Predictions of a model fitted to DFT for materials that may not exist (not first-principles results).

| formula | space group | theory | optical absorption per unit volume of a small spherical particle in water between 700 and 1350 nm [μm²/μm³] |
|---|---|---|---|
| PbLa₃Ca₄O₁₂ | Im3̄m | ML-r2SCAN+U | 4.98 |
| BaCaMg2Si2 | P4mm | ML-DFT (r2SCAN) | 1.59 |
| Ti₄Ni₃W | P4/mmm | ML-DFT (r2SCAN) | 5.45 |
| Hf4Mn5Al | P4/mmm | ML-DFT (r2SCAN) | 5.40 |